# Neural-network predictions (not calculations)

With ML-r²SCAN, we obtain for a (100)-oriented BaV3NS4 surface (No. 4) a surface energy of 0.54 J/m2.

With ML-r2SCAN+rVV10, we obtain for SrN6(113) on top of beryllium oxide (10-10) (remark: this method failed a lab check) a work of separation of 0.68 J/m².

With ML-r²SCAN, we obtain for La8Ge5As (No. 166) a phonon-limited resistivity at 300 K of 233 μΩ cm.

With ML-r²SCAN, we obtain for B2O3 (No. 9) (remark: without LO-TO splitting) a top optical phonon of 1302 cm-1.

Calculations on amorphous In73Al17Zn10 oxide with ML-r2SCAN+rVV10 (remark: a learned potential made the glass) yield a formation energy of -2.01 eV/atom.

With ML-r²SCAN, we obtain for K3GdF6 (No. 14) an electronic permittivity of 1.97.

With ML-r²SCAN, we obtain for crystalline RhWN2 on amorphous ZrO2 with 4.5 O/nm² between them (remark: a learned potential made the glass) a unrelaxed work of separation of 3.70 J/m².

Calculations on a bismuth(0001) coating on calcium stannate (001) with ML-r2SCAN+rVV10 with HSE06 band edges yield an electron barrier of 0.85 eV.

With ML-r2SCAN+rVV10, we obtain for Mo3Al2C(100) on top of magnesium selenide (100) (remark: this method failed a lab check) a work of separation of 1.41 J/m².

Calculations on copper gallium sulfide (101) with an iron(II) fluoride (110) overlayer with ML-r2SCAN+rVV10 with HSE06 band edges yield a valence offset (film less substrate) of -0.53 eV.

Calculations on KAuI2Br2 (No. 14) with ML-HSE yield a predicted band gap of 1.56 eV.

With ML-r2SCAN with HSE06 band edges, we obtain for the aluminum nitride (000-1)–Nb3Au2 interface (remark: this method failed a lab check) an electron barrier of 2.29 eV.